{"compound": "Ca-La-Ru compound Ca5LaRu6", "space_group": "Immm", "method": "ML-DFT (r2SCAN)", "imaginary part of the interband dielectric function at 2 eV": 14.4}
{"compound": "Al1 Au1 Mg1 Rh4 Si1", "space_group": "P-3m1", "method": "ML-DFT (r2SCAN)", "imaginary part of the interband dielectric function at 2 eV": 20.1}
{"compound": "Pt-Pd-Zn compound Pt2PdZn3", "space_group": "P4/mmm", "method": "ML-DFT (r2SCAN)", "imaginary part of the interband dielectric function at 2 eV": 12.4}
{"compound": "As1 Ca5 Y6", "space_group": "Immm", "method": "ML-DFT (r2SCAN)", "imaginary part of the interband dielectric function at 2 eV": 11.7}
{"compound": "Pt1 Sc1 Si2", "space_group": "P4/mmm", "method": "ML-DFT (r2SCAN)", "imaginary part of the interband dielectric function at 2 eV": 18.0}
{"compound": "Al-Pt-In compound AlPt8In2", "space_group": "I-42d", "method": "ML-DFT (r2SCAN)", "imaginary part of the interband dielectric function at 2 eV": 27.2}
{"compound": "Y-Rh-Sn compound Y6RhSn", "space_group": "Pm-3", "method": "ML-DFT (r2SCAN)", "imaginary part of the interband dielectric function at 2 eV": 17.0}
{"compound": "IrCu2Ga8", "space_group": "C2/m", "method": "ML-DFT (r2SCAN)", "imaginary part of the interband dielectric function at 2 eV": 29.7}